Q: What does ML-r²SCAN give for Sc2Pd2Au (P4/mbm)?
A: The reflectance at the dip minimum is 41.2 %.

Q: What does ML-r²SCAN give for AsAu5Mg (P4/mmm)?
A: The reflectance at the dip minimum is 55.7 %.

Q: What does ML-r²SCAN give for CCr2Mn3Si (Fd-3m)?
A: The reflectance at the dip minimum is 47.2 %.

Q: What does ML-r²SCAN give for Ga2Mg12Pd5 (C2/m)?
A: The reflectance at the dip minimum is 66.1 %.

Task: estimate the ML-r²SCAN result for Ir6VZn (P4/mmm).
Answer: reflectance at the dip minimum 67.1 %

Task: estimate the ML-r²SCAN result for TiIrSn (P-62m).
Answer: reflectance at the dip minimum 50.0 %

Task: estimate the ML-r²SCAN result for Mg5Zn6 (Cmmm).
Answer: reflectance at the dip minimum 72.8 %

Q: What does ML-r²SCAN give for Nb5Ti5V2 (C2/m)?
A: The reflectance at the dip minimum is 50.8 %.

Q: What does ML-r²SCAN give for Co3Pt16Si4Sr3Y2 (R3m)?
A: The reflectance at the dip minimum is 52.3 %.

Task: estimate the ML-r²SCAN+rVV10 result for Mg2NSb6 (C2/m).
Answer: reflectance at the dip minimum 47.3 %

Q: What does ML-r²SCAN give for AuBaGe2In (I4mm)?
A: The reflectance at the dip minimum is 48.7 %.

Task: estimate the ML-r²SCAN+rVV10 result for AlBa2Si4 (P2_1/m).
Answer: reflectance at the dip minimum 39.1 %